Estimated by a model fitted to DFT

{"compound": "I4/mmm BaO2(001) on R-3 BiI3(0001)", "method": "estimated r2SCAN+rVV10", "work of separation [J/m²]": 0.3}